Surrogate-model predictions

ML-predicted r²SCAN+rVV10 run on V3S(100)/ZnTe(110) junction (remark: this method failed a lab check: work of separation) finished: W_sep = 1.51 J/m^2
ML-predicted r²SCAN+rVV10 run on P63/mmc PdTe(0001) on C2/c LuNbO4(010) (remark: this method failed a lab check: work of separation) finished: W_sep = 0.4 J/m^2
ML-predicted r²SCAN+rVV10 run on LaSn3(100)/ZrN(100) junction finished: W_sep = 2.14 J/m^2
ML-predicted r²SCAN+rVV10 run on film of Mg(0001) on YF3(111) (remark: this method failed a lab check: a work of adhesion's change between two substrates) finished: W_sep = 0.55 J/m^2
ML-predicted r²SCAN+rVV10 run on ferroelectric orthorhombic HfO2(110)/CuBS2(101) junction finished: W_sep = 1.2 J/m^2
ML-predicted r²SCAN+rVV10 run on ZnP2(001)/MgSiN2(010) junction finished: W_sep = 1.13 J/m^2
ML-predicted r²SCAN+rVV10 run on SiS2(010)/rhombohedral LaAlO3(01-12) junction finished: W_sep = 0.37 J/m^2
ML-predicted r²SCAN+rVV10 run on P42/mnm IrO2(110) on P4132 Nb3Al2C(100) finished: W_sep = 4.38 J/m^2